Neural-network predictions for known or invented materials (not calculations).

Within ML-r2SCAN+rVV10, Pb$_{4}$AsTeCu$_{2}$ (space group P2/m, #10) is found to have an elastic constant (C12) of 40 GPa.